Predictions of a model fitted to DFT for possibly hypothetical materials.

ML-r²SCAN+rVV10 run on non-crystalline B–Si–Y–O (14.6 at.% B, 13.1 at.% Si, 9.7 at.% Y and 62.6 at.% O) (remark: a learned potential made the glass) finished: mass per unit volume = 3.12 g/cm^3
ML-r²SCAN+rVV10 run on non-crystalline Ti–Zr–Hf–O (26 at.% Ti, 3.7 at.% Zr, 3.7 at.% Hf and 66.7 at.% O) (remark: a learned potential made the glass) finished: mass per unit volume = 4.81 g/cm^3
ML-r²SCAN+rVV10 run on film of Hf(10-10) on TiW(100) [bcc (100)], fit 3 (remark: this method failed a lab check) finished: work of separation = 4.34 J/m2
ML-r²SCAN+rVV10 run on film of AgAuF4(100) on NaBr(110) (remark: this method failed a lab check) finished: work of separation = 0.60 J/m2
ML-r²SCAN+rVV10 run on non-crystalline Zr–La–O (31.6 at.% Zr, 2 at.% La and 66.3 at.% O) (remark: a learned potential made the glass) finished: mass per unit volume = 5.57 g/cm^3
ML-r²SCAN+rVV10 run on non-crystalline In–Zn–Hf–O (28.2 at.% In, 10.4 at.% Zn, 2.9 at.% Hf and 58.5 at.% O) (remark: a learned potential made the glass) finished: tensile modulus = 108 GPa
ML-DFT-r2SCAN run on a-WIrPt (atomic ratio W:Ir:Pt = 54:34:12) (remark: a learned potential made the glass) finished: mass per unit volume = 16.48 g/cm^3
an ML model of a dielectric-dependent hybrid with spin–orbit coupling run on LaScO3/BaSnO3 (substrate: PbHfO3(001)) (remark: this method failed a lab check) finished: CBM of BaSnO3 relative to LaScO3 = -3.51 eV
ML-r²SCAN+rVV10 run on film of K2Te(110) on Ni2In3(0001) (remark: this method failed a lab check) finished: work of separation = 0.69 J/m2
ML-DFT-HSE06 run on Hf2Th2Se4SO (space group R32, #155) finished: estimated Eg = 0.00 eV
ML-DFT-r2SCAN run on Cu, strontium dissolved at low concentration finished: dissolution energy from the elemental solute = 2.96 eV
ML-r²SCAN+rVV10 run on Cr(110) on O-ended PtCoO2(01−11) (delafossite structure) (remark: this method failed a lab check) finished: work of separation = 3.65 J/m2